# Properties predicted by machine learning for possibly hypothetical materials (not simulated directly)

[ML-r²SCAN+rVV10 with HSE06 band edges] pyrite-type PdAs2(100)/tetragonal BaSrTi2O6(110) [perovskite (100)] stack (remark: this method failed a lab check): n-type Schottky barrier height = 0.41 eV
[ML-r²SCAN+rVV10 with HSE06 band edges] R-3m Bi3Se4(0001) on Fm-3m SnTe(100) (remark: this method failed a lab check): n-type Schottky barrier height = 0.52 eV
[ML-r²SCAN+rVV10 with HSE06 band edges] Cmcm ZrSi2(001) on P3221 SiO2(01-11), fit 2 (remark: this method failed a lab check): n-type Schottky barrier height = 3.26 eV
[ML-r²SCAN+rVV10 with HSE06 band edges] rhombohedral LiPb(11-20)/cuprite Cu2O(110) stack (remark: this method failed a lab check): n-type Schottky barrier height = 0.66 eV
[ML-r²SCAN+rVV10 with HSE06 band edges] D03 LaMg3(111)/PbFCl-type NdOCl(001) stack (remark: this method failed a lab check; 4f levels left out): n-type Schottky barrier height = 0.97 eV
[ML-r²SCAN+rVV10 with HSE06 band edges] fcc Au(110)/tetragonal Ba4Sb2O(001) stack (remark: this method failed a lab check): n-type Schottky barrier height = 0.43 eV
[ML-r²SCAN+rVV10 with HSE06 band edges] tetragonal CrO2(110)/cubic AlP(110) stack (remark: this method failed a lab check): n-type Schottky barrier height = 1.33 eV
[ML-r²SCAN+rVV10 with HSE06 band edges] hexagonal NiSb(10-11)/AgLaOTe(001) [P4/nmm] stack, lattice match 3 (remark: this method failed a lab check): n-type Schottky barrier height = 1.58 eV
[ML-r²SCAN+rVV10 with HSE06 band edges] trigonal Ta2C(01-11)/cubic NaBr(110) stack (remark: this method failed a lab check): n-type Schottky barrier height = 1.32 eV
[ML-r²SCAN+rVV10 with HSE06 band edges] cubic TiC(100)/cubic Ge(111) stack (remark: this method failed a lab check): n-type Schottky barrier height = 0.49 eV
[ML-r²SCAN+rVV10 with HSE06 band edges] Pm-3m TiIr3(100) on Fd-3m C(111) (remark: this method failed a lab check): n-type Schottky barrier height = 4.38 eV
[ML-r²SCAN+rVV10 with HSE06 band edges] orthorhombic Pd2B(101)/cubic Mg3NF3(100) stack, lattice match 2 (remark: this method failed a lab check): n-type Schottky barrier height = 3.06 eV
[ML-r²SCAN+rVV10 with HSE06 band edges] I4/mmm ZrAl3(001) on Fm-3m Cs2PbCl6(111) (remark: this method failed a lab check): n-type Schottky barrier height = -0.36 eV
[ML-r²SCAN+rVV10 with HSE06 band edges] cubic LaPt2(110)/cubic GaSb(100) stack (remark: this method failed a lab check): n-type Schottky barrier height = 0.49 eV
[ML-r²SCAN+rVV10 with HSE06 band edges] D0a TaNi3(010)/tetragonal BaSrTi2O6(100) [perovskite (110)] stack (remark: this method failed a lab check): n-type Schottky barrier height = 0.11 eV
[ML-r²SCAN+rVV10 with HSE06 band edges] cubic NbO(100)/orthorhombic SrGa2Te4(110) stack, lattice match 2 (remark: this method failed a lab check): n-type Schottky barrier height = 0.11 eV
[ML-r²SCAN+rVV10 with HSE06 band edges] hexagonal NbN(10-10)/cubic ErNiSb(100) stack (remark: this method failed a lab check; 4f levels left out): n-type Schottky barrier height = 0.35 eV
[ML-r²SCAN+rVV10 with HSE06 band edges] MAX-phase Zr2InN(0001)/cubic SrS(100) stack (remark: this method failed a lab check): n-type Schottky barrier height = 0.12 eV
[ML-r²SCAN+rVV10 with HSE06 band edges] Pm-3m ScAl3(110) on R-3c Al2O3(0001) (remark: this method failed a lab check): n-type Schottky barrier height = 3.57 eV
[ML-r²SCAN+rVV10 with HSE06 band edges] rhombohedral Ti2O3(01-12)/cubic OsSi(100) stack (remark: this method failed a lab check): n-type Schottky barrier height = 0.68 eV
[ML-r²SCAN+rVV10 with HSE06 band edges] C15 YRh2(100)/monoclinic YVO4(010) stack, lattice match 3 (remark: this method failed a lab check): n-type Schottky barrier height = 0.42 eV
[ML-r²SCAN+rVV10 with HSE06 band edges] CsCl-type HoHg(100)/orthorhombic BiInO3(100) stack (remark: this method failed a lab check; 4f levels left out): n-type Schottky barrier height = 1.43 eV
[ML-r²SCAN+rVV10 with HSE06 band edges] Pm-3m FeCo(110) on P3121 GeO2(10-10) (remark: this method failed a lab check): n-type Schottky barrier height = 1.46 eV
[ML-r²SCAN+rVV10 with HSE06 band edges] tetragonal Zr2Si(001)/tetragonal AlGaAs2(112) [zincblende (110)] stack (remark: this method failed a lab check): n-type Schottky barrier height = 0.85 eV